Properties predicted by machine learning for materials that may not exist (not simulated directly)

| compound | symmetry | method | remark | result |
|---|---|---|---|---|
| a-SiO$_{2}$/a-HfO$_{2}$ interface with Yb–Zr oxide interlayer (cation ratio 50:50, total cation dose 3.6×10¹⁴ cm⁻²) | - | ML-DFT-r2SCAN | a learned potential made the glass; this method failed a lab check; the HfO2 is largely crystalline | gate threshold voltage shift -0.148 V |
| Immm Sr2PdO3(001) on P42/mnm SnO2(101) | - | ML-r²SCAN+rVV10 with HSE06 band edges | - | VBM of Sr$_{2}$PdO$_{3}$ relative to SnO$_{2}$ 1.98 eV |
| C$_{9}$H$_{21}$ClF$_{3}$N$_{3}$Si | R3c, no. 161 | ML-r²SCAN+rVV10 | - | hole effective mass 14.4 m_e |
| YAl0.25In0.75O3/PbHfO3 on SrHf0.5Ti0.5O3(001) | - | an ML model of a dielectric-dependent hybrid+SOC | this method failed a lab check | CBM of PbHfO$_{3}$ relative to YAl$_{0.25}$In$_{0.75}$O$_{3}$ -1.22 eV |
| LaAlCoAs$_{3}$ | Cmmm, no. 65 | ML-r²SCAN+rVV10 | - | plasma frequency 3.18 eV |
| amorphous SiO2/HfO2 with an oxide layer of 50% Be and 50% V, at 10.9×10¹⁴ cations/cm² | - | ML-DFT-r2SCAN | a learned potential made the glass; this method failed a lab check; the HfO2 is largely crystalline | gate threshold voltage shift -0.007 V |
| P4$_{2}$/mnm TaO$_{2}$ (100)/P-4m2 Ga$_{2}$AsP (001) [zincblende (100)] | - | ML-r²SCAN+rVV10 with HSE06 band edges | this method failed a lab check | electron Schottky barrier 1.19 eV |
| copper zinc silicon selenide | P-42$_{1}$m, no. 113 | ML-r²SCAN, with HSE06's ε∞ | - | static relative permittivity 9.6 |